Machine-learning estimates, not calculations

formula  symmetry  case  theory  complex binding energy (Fermi level in the middle of the gap, positive means attraction) [eV]
monoclinic ordered Hf₀.₅Zr₀.₅O₂  Pc  I-Al pair (I_O–Al_Hf), ordered alloy  ML-hybrid DFT (HSE06)  1.63
Si (silicon)  -  Cu-Cr pair (Cuᵢ–Crᵢ)  estimated hybrid DFT (HSE06)  0.12